At the ML-DFT-r2SCAN level, a crystalline AlNb/a-Al₂O₃ gate stack (remark: a learned potential made the glass; this method failed a lab check) shows an effective work function of 3.86 eV. According to ML-DFT-r2SCAN, a Ga₃Sr/a-HfO₂ gate stack (remark: a learned potential made the glass; this method failed a lab check) has an effective work function of 3.30 eV. At the ML-DFT-r2SCAN level, Mo3Nb on amorphous HfO2 with 2 O/nm² between them (remark: a learned potential made the glass; this method failed a lab check) shows an effective work function of 3.98 eV. According to ML-DFT-r2SCAN, a SrV/a-HfO₂ gate stack (remark: a learned potential made the glass; this method failed a lab check) has an effective work function of 3.26 eV. According to ML-DFT-r2SCAN, a crystalline Mo₃WN₄/a-SiO₂ gate stack (remark: a learned potential made the glass; this method failed a lab check) has an effective work function of 4.17 eV. According to ML-DFT-r2SCAN, an Ir₃W/a-HfO₂ gate stack (remark: a learned potential made the glass; this method failed a lab check) has an effective work function of 4.53 eV. At the ML-DFT-r2SCAN level, a Ta₃V/a-ZrO₂ gate stack, interfacial oxygen 4.5 nm⁻² (remark: a learned potential made the glass; this method failed a lab check) shows an effective work function of 3.92 eV. At the ML-DFT-r2SCAN level, NbPt on amorphous Al2O3 with 7 O/nm² between them (remark: a learned potential made the glass; this method failed a lab check) shows an effective work function of 5.21 eV. According to ML-DFT-r2SCAN, a V₃W/a-HfO₂ gate stack, interfacial oxygen 7 nm⁻² (remark: a learned potential made the glass; this method failed a lab check) has an effective work function of 4.15 eV. According to ML-DFT-r2SCAN, Co3Ru on amorphous SiO2 (remark: a learned potential made the glass; this method failed a lab check) has an effective work function of 4.28 eV. According to ML-DFT-r2SCAN, crystalline HfTaN2 on amorphous HfO2 with 7 O/nm² between them (remark: a learned potential made the glass; this method failed a lab check) has an effective work function of 4.39 eV. According to ML-DFT-r2SCAN, a crystalline WZrC₂/a-Al₂O₃ gate stack (remark: a learned potential made the glass; this method failed a lab check) has an effective work function of 3.86 eV. At the ML-DFT-r2SCAN level, a Ti₃Ba/a-HfO₂ gate stack (remark: a learned potential made the glass; this method failed a lab check) shows an effective work function of 3.26 eV. According to ML-DFT-r2SCAN, Pb3Sb on amorphous ZrO2 (remark: a learned potential made the glass; this method failed a lab check) has an effective work function of 4.21 eV. At the ML-DFT-r2SCAN level, a crystalline IrW/a-Al₂O₃ gate stack, interfacial oxygen 2 nm⁻² (remark: a learned potential made the glass; this method failed a lab check) shows an effective work function of 4.86 eV. According to ML-DFT-r2SCAN, a Si₃Pb/a-SiO₂ gate stack (remark: a learned potential made the glass; this method failed a lab check) has an effective work function of 4.00 eV. At the ML-DFT-r2SCAN level, an AgTc/a-HfO₂ gate stack (remark: a learned potential made the glass; this method failed a lab check) shows an effective work function of 3.95 eV. According to ML-DFT-r2SCAN, a Zr₃Pd/a-Al₂O₃ gate stack (remark: a learned potential made the glass; this method failed a lab check) has an effective work function of 3.73 eV. According to ML-DFT-r2SCAN, a Mn₃Ni/a-SiO₂ gate stack (remark: a learned potential made the glass; this method failed a lab check) has an effective work function of 4.33 eV. According to ML-DFT-r2SCAN, a crystalline Be/a-ZrO₂ gate stack, interfacial oxygen 7 nm⁻² (remark: a learned potential made the glass; this method failed a lab check) has an effective work function of 3.62 eV. According to ML-DFT-r2SCAN, crystalline TiVN2 on amorphous ZrO2 (remark: a learned potential made the glass; this method failed a lab check) has an effective work function of 3.76 eV. According to ML-DFT-r2SCAN, a crystalline Ti₃TcN₄/a-HfO₂ gate stack, interfacial oxygen 4.5 nm⁻² (remark: a learned potential made the glass; this method failed a lab check) has an effective work function of 5.16 eV. At the ML-DFT-r2SCAN level, a W₃Rh/a-ZrO₂ gate stack, interfacial oxygen 2 nm⁻² (remark: a learned potential made the glass; this method failed a lab check) shows an effective work function of 4.22 eV. At the ML-DFT-r2SCAN level, crystalline Nb3Rh on amorphous Al2O3 with 4.5 O/nm² between them (remark: a learned potential made the glass; this method failed a lab check) shows an effective work function of 4.25 eV.